# Machine-learning estimates for known or invented materials (not first-principles results)

We ran ML-r2SCAN meta-GGA on Ta15W2N16 [No. 71] and found that its estimated energy gap is 0.00 eV. When CaCr2Se4 [No. 227] is calculated with ML-r²SCAN+rVV10 (remark: without LO-TO splitting), the highest optical phonon frequency at Γ is 285 1/cm. We ran ML-r²SCAN+rVV10 on NbFe2Si3C4 [No. 2] and found that its estimated energy gap is 0.00 eV. When YAgSn [No. 186] is calculated with ML-r2SCAN meta-GGA, the electrical resistivity at 300 K is 30.8 uOhm cm. When a ZnO(0001)B/YN(100) stack is calculated with ML-r²SCAN+rVV10 (remark: this method failed a lab check), the work per unit area to separate the interface into two free surfaces is 2.05 J m-2. When Ba4MnTiO8 [No. 65] is calculated with ML-r²SCAN+U, the bulk modulus K is 108 GPa. We ran ML-HSE06 hybrid DFT on the (001) Ba2CdS3 surface [No. 62] (from the bulk band edges) and found that its ionization potential (IP) is 5.22 eV. When BeGa2SSe3 [No. 1] is calculated with ML-r²SCAN+rVV10, the hole mass is 0.69 mₑ.